Mg<sub>3</sub>N<sub>2</sub> (trimagnesium dinitride) (Pbcn), temperature: 300; ML-r2SCAN; isotopically pure average lattice thermal conductivity at 300 K (r2SCAN, BTE) 11 W m⁻¹ K⁻¹
Pb<sub>2</sub>MgMoO<sub>6</sub> (P23); ML-r2SCAN; modulus of elasticity in shear 36 GPa